Machine-learning estimates, not calculations

Q: What does ML-r²SCAN+rVV10 give for Cu₃TaSe₄(100) [P4̄3m]/Rb₂Se₃(010) [Cmc2₁]?
A: The work of separation (WoS) is 0.75 J/m2.

Task: estimate the ML-r²SCAN+rVV10 result for TiO(201̄) [C2/m]/SrZrO₃(100) [Pm3̄m] (remark: this method failed a lab check: work of separation).
Answer: work of separation (WoS) 2.32 J/m2

Task: estimate the ML-r²SCAN+rVV10 result for V₃Si(110) [Pm3̄n]/Mo₃B₂(100) [P4/mbm].
Answer: work of separation (WoS) 5.8 J/m2

Q: What does ML-r²SCAN+rVV10 give for TmIn₃(111) [Pm3̄m]/Tm(0001) [P6₃/mmc]?
A: The work of separation (WoS) is 2.47 J/m2.

Task: estimate the ML-r²SCAN+rVV10 result for PtSi(100) [Pnma]/CuAu(110) [P4/mmm].
Answer: work of separation (WoS) 2.73 J/m2

Q: What does ML-r²SCAN+rVV10 give for HfMo₂(110) [Fd3̄m]/Cd(0001) [P6₃/mmc]?
A: The work of separation (WoS) is 2.69 J/m2.

Task: estimate the ML-r²SCAN+rVV10 result for Bi₂O₂S(110) [Pnnm]/BaTiO₃(100) [P4mm].
Answer: work of separation (WoS) 1.05 J/m2

Task: estimate the ML-r²SCAN+rVV10 result for P63/mcm Sc5Si3(0001) on P63/m PrBr3(10-10) (remark: this method failed a lab check: work of separation).
Answer: work of separation (WoS) 0.95 J/m2